Estimates, from a fitted model

For each compound: ML-estimated band gap [eV]; ML-estimated dielectric constant ε_∞
Al₂EuSe₄ | 2.78 4.89
O₇ScSi₂Y | 6.56 3.13
Eu₀.₅Yb₁.₅CdS₄ | 2.24 5.8
CsPbBr₀.₄Cl₂.₆ | 2.84 3.74
Nb₂O₁₀Sr₂Te | 3.58 3.86
CsH₂InO₉S₂ | 5.34 2.51
Cs2LiBiCl6 | 3.47 3.33
EuAl3(BO3)4 | 3.33 3.17
SbBr2N6O2 | 2.64 3.36
RuSi₀.₂₇Ge₀.₇₃ | 0.19 28.4
MnSnTe₃ | 0.36 14.9
In₀.₄B₀.₆N (space group P6₃mc) | 2.90 5.2
BaCuS₀.₂₅Se₀.₇₅F | 2.92 5.0
Ce2Re2O7 | 0.91 7.3
Ca₂InSmTe₅ | 1.34 8.0
Au₁.₆Sb₀.₄GeS₅ | 1.85 6.6